Machine-learning estimates, not calculations

sapphire (Al2O3), interstitial N atom as a nearest neighbour of substitutional Sb on the Al site by ML-predicted HSE06 (remark: shallow levels aren't counted) → -1/-3 level relative to the VBM 7.44 eV
silicon, Au_Si-Au_Si complex by surrogate HSE06 (remark: shallow levels aren't counted) → transition level above valence band (+1/0) 0.07 eV
w-AlN, Na_Al-V_Al pair by surrogate HSE06 (remark: shallow levels aren't counted) → transition level above valence band (-4/-5) 3.68 eV
2H-MoS2 (space group P63/mmc), Mg_Mo-Re_Mo complex by ML-HSE06 (remark: shallow levels aren't counted) → transition level above valence band (-2/-3) 1.44 eV
zircon-type ZrSiO4, In occupying one Si site immediately neighbouring Al on the Zr sublattice by ML-HSE06 (remark: shallow levels aren't counted) → transition level above valence band (-1/-2) 1.49 eV
C (space group Fd-3m), substitutional N on the C sublattice paired with a Cr_i interstitial by ML-predicted HSE06 (remark: shallow levels aren't counted) → transition level for +2/+1 relative to the VBM 0.72 eV
bulk hexagonal BN, Na_i-Ni_i pair by ML-predicted HSE06 (remark: shallow levels aren't counted) → +1/0 thermodynamic level (from VBM) 3.92 eV
fluorite CaF2, Te substituting for F paired with a single Be atom replacing Ca at nearest-neighbour distance by ML-predicted HSE06 (remark: shallow levels aren't counted) → ε(+6/+5) above the valence band maximum 0.18 eV